Values estimated by a neural network (not simulated directly):

[ML-r2SCAN+rVV10] tetragonal TlCsZnSiS₄ (space group I4̄, tetragonal), (100) facet: ionization potential = 5.80 eV
[ML-r2SCAN meta-GGA] tetragonal CuScSiS₄ (space group I4̄, tetragonal), (110) facet: ionization potential = 6.15 eV
[ML-r2SCAN meta-GGA] cubic HfW₂O₈ (space group P2₁3, cubic), (210) facet: ionization potential = 7.89 eV
[ML-r2SCAN meta-GGA] rhombohedral TlInF₆ (space group R3̄, rhombohedral), (213̄1) facet: ionization potential = 9.35 eV
[ML-r2SCAN+rVV10] Ag2CaI4 (space group C2/m), (100) surface: ionization potential = 6.38 eV
[ML-r2SCAN+rVV10] Hg3B6Te8Se4 (space group I-42m), (102) surface: ionization potential = 5.27 eV
[ML-r2SCAN meta-GGA] rhombohedral YAgTe₂ (space group R3̄m, rhombohedral), (011̄5) facet: ionization potential = 5.07 eV
[ML-r2SCAN meta-GGA] orthorhombic BaH₂, (102) facet: ionization potential = 4.64 eV